Output of a DFT surrogate for materials that may not exist (not simulated directly):

Formula  Space group  Theory  Remark  Estimated energy gap [eV]
Ag2AlF8  R-3m  ML-HSE06  -  0.00
Ag2CaAs2Se6  P1, triclinic  ML-HSE06  -  1.49
RaLa2Sn3O9  Pnma  ML-HSE06  -  1.91
Rb3LiNp2Se6  C2/m, monoclinic  ML-HSE06  -  2.21
C7H6ClBiO5  P-1, triclinic  ML-HSE06  -  4.33
Ga2BiSb9S18  P3m1, trigonal  ML-HSE06  -  1.59
KSr2NpGe2Br12  Cc, monoclinic  ML-HSE06  -  3.34
Ti2Tl10Cd4GaNi3  Pm, monoclinic  ML-HSE06  -  0.00
Fe4O4(CrO4)3  P-43m, cubic  ML-HSE06  -  1.36
CsNF6  R-3m  ML-HSE06  -  4.56
Zn3BeSe4  P-31m  ML-HSE06  -  2.40
Lu4(Te4O10)(SO4)4  C2, monoclinic  ML-HSE06  -  5.33
AlGa7N8  Cm, monoclinic  ML-GW (G0W0@r2SCAN)  -  3.82
Gd(TeO3)F  P21/m  ML-HSE06  -  4.67
NdTlC2S4O2  Immm, orthorhombic  ML-G0W0 with spin-orbit coupling  4f levels left out  3.98
Re2SiO6  P-31m  ML-HSE06  -  1.64
Sr4Ti3FeO12  Im-3m, cubic  ML-HSE06  -  0.00
Nb3WSe2S6  Imm2, orthorhombic  ML-HSE06  -  0.00
Sr2LuMn2FeO9  P2_1/c, monoclinic  ML-HSE06  -  2.29
Sr2Ca2Be3(SO4)F12  P-4, tetragonal  ML-HSE06  -  8.79
strontium tellurate (SrTeO4)  P2_1/c, monoclinic  ML-HSE06  -  4.20
O4AlN3  P2/c, monoclinic  ML-HSE06  -  4.06
Cs6SnGeTe6  C2/c, monoclinic  ML-HSE06  -  2.18
SrAl8CdO14  Cmm2, orthorhombic  an ML model of an optimally tuned hybrid with spin-orbit coupling  -  6.99
Cs2GaTiO3N  R3, rhombohedral  ML-DD-RSH-CAM with spin-orbit coupling  -  6.13
GaFeCoBiO6  R3c, rhombohedral  ML-HSE06  -  3.05
TlCaHfBr7  Cmcm, orthorhombic  ML-DD-RSH-CAM with spin-orbit coupling  -  5.10
CsAgBe2Hf2Ta2O12  Amm2, orthorhombic  ML-HSE06  -  4.17
HgInSbTe4  P42/m  ML-HSE06+D3  -  1.25
Ca8HgGe15O40  P1, triclinic  ML-HSE06  -  2.39
Pt2NiIn  I-4m2, tetragonal  ML-HSE06  -  0.00
B6C2F12  Pca2_1, orthorhombic  ML-HSE06  -  7.50